ML estimates for materials that may not exist (not first-principles results):

MgHfS3 (Pnma), temperature: 300 K
functional: ML-r2SCAN
median speed (heat carriers): 2.3 km/s